# Values estimated by a neural network for real and hypothetical materials

Pr-Ti-Ga-Al compound PrTiGaAl in #216 / ML-DFT-r2SCAN / DOS at EF 0.439 per eV per atom
thallium iron oxide Tl₃Fe₅O₁₂ in #230, for T = 300 K / ML-DFT-r2SCAN / four-phonon share of heat-carrying phonon scattering in per cent 11.5
Ca5Si3 in I4/mcm, neutral Ca vacancy, Ca-rich / ML-DFT-r2SCAN / ΔM_net -0.07 μB
La2IrPdGa in P4/nmm / ML-DFT-r2SCAN / minimum plasma frequency 1.97 eV
copper cadmium germanium sulfide (Cu₂CdGeS₄) in #121, neutral vacant S site (VS), under sulfur-rich conditions / ML-DFT-r2SCAN / ΔM_net 0.00 μB
Zr-Mo-Ir compound Zr₂Mo₃Ir in #194 / ML-DFT-r2SCAN / opaque-surface solar absorptance α_sol 36.0 %
silver manganese fluoride Ag₂MnF₆ in #147 / ML-r2SCAN+U / effective hole mass parallel to the ab plane 7.8 mₑ
Mg-Ga-Sn compound Mg₃GaSn₂ in #65 / ML-DFT-r2SCAN / interband ε2 averaged over 800–2500 nm 28.0
LiEuPS₄ in #142 / ML-r2SCAN shifted to the HSE06 gap / estimated absorption onset energy minus bandgap 0.030 eV
palladium sulfide (PdS) in #135 / ML-DFT-r2SCAN / ε_ion 1.15
titanium iridium niobium oxide Ti₆IrNbO₁₆ in #12 / ML-r2SCAN+U shifted to the HSE06 gap / direct absorption onset at α = 10 μm⁻¹ 2.61 eV
ordered Cd₀.₅Zn₀.₅S₀.₂₅Se₀.₇₅ in #5 / ML-r2SCAN and r2SCAN+rVV10 / ε_ion 3.34